| formula | symmetry | method | C33 [GPa] |
|---|---|---|---|
| Sr2Pd2In | P4/mbm | ML-r2SCAN | 72 |